According to ML-r2SCAN meta-GGA, a (111)-oriented orthorhombic intermetallic YGaRh surface [Pmma, no. 51] has a work function φ of 3.5 eV.

At the ML-r2SCAN meta-GGA level, Zr2Si/ZnS(110) shows an interfacial energy σ of 0.1 J/m^2.